These calculated values have been blurred a little, so none is exact.

The short answer is that the approximate HSE06 with spin–orbit coupling segregation energy from the bulk for Ga_Ge at film site 17 of the a-Ti<sub>0.50</sub>(Si,Ge)0.50/Si<sub>0.5</sub>Ge<sub>0.5</sub> contact (wide sample 3, neighbors: 5 Ti, 1 Ge, 3 Si) is about -0.6 eV.
For F-43m LiAlSi(110) on P21/c Ca3WO6(10-1), the approximate r²SCAN+rVV10 with HSE06 band edges conduction offset (film less substrate) is -0.13 eV.
For Pd<sub>i</sub> migration in corundum aluminum(III) oxide (charge state +2, unpaired electrons: 2) (remark: If the spin changes on the way, to 0 unpaired electrons, the barrier in r2SCAN could be as low as 2.42 eV; If the spin changes on the way, to 0 unpaired electrons, the barrier in HSE06 could be as low as 2.41 eV), approximate r2SCAN meta-GGA gives the migration barrier (in all three dimensions) as about 2.84 eV.
Modelling the interface between the GaAs film and the Ge(001) substrate with approximate r2SCAN meta-GGA, one finds that the valence band offset (GaAs less Ge) is about -0.78 eV.
With exchange and correlation described by approximate r2SCAN meta-GGA, the free energy of segregation to grain boundaries for Cl solute in Ir at 550 K is -2.08 eV.
The table lists the approximate r²SCAN+rVV10 work of separation for the hexagonal WS<sub>2</sub>(0001)/orthorhombic KAuO<sub>2</sub>(001) interface as about 0.2 J/m².
Checked the approximate HSE06 hybrid DFT binding energy (positive if they attract) (N_O(+1) + H_i(+1) → N_O–H_i(+2)) for a pair made of a N-on-O substitution and an interstitial H atom in monoclinic zirconium(IV) oxide and got 0.30 eV.
Approximate r²SCAN with HSE06 band edges hole barrier for AlGaSb<sub>2</sub>(110) contacted by Pd (remark: this method failed a lab check: a barrier's change between two contacts on one III–V crystal; this method failed a lab check: a barrier's change between two nitrides or other such compounds on Si or Ge): 0.7 eV.
Within the approximate r2SCAN meta-GGA approximation, the metastable transition level above valence band (-2/-3) for a pair made of a F-on-O substitution and a native O interstitial in HfZrO<sub>4</sub> (hafnium zirconate) (Pc, monoclinic, an ordered alloy) (remark: the host may rearrange around F_O–O_i(-3)) takes the value 4.40 eV.
Using approximate dielectric-dependent hybrid with spin–orbit coupling, we find that the hole barrier from the first layer into the second for the junction between CaSn<sub>0.75</sub>Ti<sub>0.25</sub>O<sub>3</sub> and LaGa<sub>0.75</sub>Sc<sub>0.25</sub>O<sub>3</sub>, coherently strained to (001)-oriented LaGa<sub>0.75</sub>Sc<sub>0.25</sub>O<sub>3</sub> is about -0.73 eV.
